Estimated by a model fitted to DFT

- monoclinic Ga2O3, As–F complex (As_O–F_i): ML-predicted HSE06 E_b (isolated defects minus complex) for As_O′ + F_i′ ⇌ (As_O-F_i)′′ -0.02 eV